These calculated values have been blurred a little, so none is exact

Task: estimate the approximate HSE06 result for one Sc atom in place of a host Mg atom directly beside Ti substituting for Mg in rock-salt MgO.
Answer: transition level above valence band (+1/0) 5.68 eV

Q: What does approximate HSE06 give for F substituting for C in 4H-SiC?
A: The position of the +3/+1 level above the VBM is 0.93 eV.